Approximate values from a learned model for known or invented materials (not simulated directly)

- AcLa$_2$Ag$_3$O$_6$ (actinium lanthanum silver oxide) in R$\bar{3}$m: ML-r2SCAN m*$_{pol}$ (electron) 0.99 m₀
- Pb2CdS3 in P21/m: ML-r2SCAN+rVV10 and r2SCAN m*$_{pol}$ (electron) 0.43 m₀
- MgB$_2$C$_2$ in Pnnm: ML-r2SCAN m*$_{pol}$ (electron) 0.77 m₀
- InRhO$_3$ perovskite: ML-r2SCAN m*$_{pol}$ (electron) 0.68 m₀